compound; space group; method; ΔE_f with SOC [eV/atom]
Ti₂Ir₃La; P6/mmm, #191; ML-DFT-r2SCAN; -0.9
LiAg3TiTe4; P-43m; ML-r2SCAN+rVV10; -0.5
Ti₁₀C₃Sb₄; I4/mmm, #139; ML-DFT-r2SCAN; -0.7
TlRbSbF₅; Cmcm, #63; ML-DFT-r2SCAN; -2.5